# Approximate values from a learned model for known or invented materials

formula & functional & interfacial dipole [eV] \\
\hline
Mg2Ge(111) (Fm-3m) deposited on Ge3N4(10-10) (P31c), coincidence cell 2 & ML-r2SCAN+rVV10 & -1.08 \\
Cu3NbS4(110) (P-43m) deposited on ZrMo2O8(001) (C2/c) & ML-r2SCAN+rVV10 & -0.23 \\
Co2FeGa(100) (Fm-3m) deposited on Ba2ZnAs2(110) (Ibam) & ML-r2SCAN+rVV10 & 2.63 \\
Pnma ZrPtGe(001) on P63/mmc SrCuAs(10-10), fit 2 & ML-r2SCAN+rVV10 & 0.98 \\
Nb(110) (Im-3m) deposited on HoNiSb(110) (F-43m) & ML-r2SCAN+rVV10 & 1.24 \\
Fm-3m ScAs(100) on R-3m La2GeI2(0001) & ML-r2SCAN+rVV10 & 0.03 \\
KAuO2(010) (Pmmm) deposited on Y6WO12(01-12) (R-3) & ML-r2SCAN+rVV10 & -1.47 \\
SiS2(100) (Ibam) deposited on Ba2SnO4(001) (I4/mmm) & ML-r2SCAN+rVV10 & 0.15 \\